Machine-learning estimates for materials that may not exist:

Co0.48Fe0.37P0.15 amorphous alloy
functional: ML-r2SCAN
remark: a learned potential made the glass; the modulus is about 15% above a fully relaxed glass's
Young's modulus (Y): 157 GPa

Ta3Ge4 (R-3m)
functional: ML-r²SCAN+rVV10
heat of formation: -0.13 eV/atom